{"formula": "Ag2BeSiSe4", "sg": "I-4", "case": "silicon antisite on the selenium site", "xc": "ML-r2SCAN with HSE06 band edges", "remark": "further charges may be stable", "transition level above valence band (0/-1) [eV]": 1.30}